Values estimated by a neural network (not simulated directly).

When Ta2OI8 [P1] is calculated with ML-r2SCAN+U+rVV10 shifted to the HSE06 gap, the limiting efficiency of a 0.5-micrometre-thick solar cell based on the direct absorption spectrum is 24.3 %.
When rhombohedral Li8IrO6 [No. 148] is calculated with ML-r2SCAN shifted to the HSE06 gap, the limiting efficiency of a 0.5-micrometre-thick solar cell based on the direct absorption spectrum is 21.7 %.
We ran ML-r2SCAN shifted to the HSE06 gap on CsIn(HVO4)2 [P21/c] and found that its limiting efficiency of a 0.5-micrometre-thick solar cell based on the direct absorption spectrum is 0.0 %.
We ran ML-r2SCAN shifted to the HSE06 gap on monoclinic KCaSiO3(OH) [No. 4] and found that its limiting efficiency of a 0.5-micrometre-thick solar cell based on the direct absorption spectrum is 0.0 %.
We ran ML-r2SCAN+rVV10 shifted to the HSE06 gap on triclinic C4H11I9O8 [No. 2] and found that its limiting efficiency of a 0.5-micrometre-thick solar cell based on the direct absorption spectrum is 12.7 %.
We ran ML-r2SCAN shifted to the HSE06 gap on NaCuPO4 [I-4] and found that its limiting efficiency of a 0.5-micrometre-thick solar cell based on the direct absorption spectrum is 0.3 %.
When rhombohedral PbCd3Cl8 [No. 166] is calculated with ML-r2SCAN+rVV10 shifted to the HSE06 gap, the limiting efficiency of a 0.5-micrometre-thick solar cell based on the direct absorption spectrum is 0.0 %.
We ran ML-r2SCAN shifted to the HSE06 gap on orthorhombic BaEr2Ti3O11 [No. 44] and found that its limiting efficiency of a 0.5-micrometre-thick solar cell based on the direct absorption spectrum is 0.1 %.
When monoclinic RbAg5I6 [No. 12] is calculated with ML-r2SCAN+rVV10 shifted to the HSE06 gap, the limiting efficiency of a 0.5-micrometre-thick solar cell based on the direct absorption spectrum is 4.3 %.
We ran ML-r2SCAN+rVV10 shifted to the HSE06 gap on tetragonal CsRb2CdCl5 [No. 140] and found that its limiting efficiency of a 0.5-micrometre-thick solar cell based on the direct absorption spectrum is 0.0 %.
We ran ML-r2SCAN+rVV10 shifted to the HSE06 gap on tetragonal AgCuGa2Se4 [No. 82] and found that its limiting efficiency of a 0.5-micrometre-thick solar cell based on the direct absorption spectrum is 31.1 %.
When monoclinic Rb4SnGeS6 [No. 8] is calculated with ML-r2SCAN+rVV10 shifted to the HSE06 gap, the limiting efficiency of a 0.5-micrometre-thick solar cell based on the direct absorption spectrum is 0.7 %.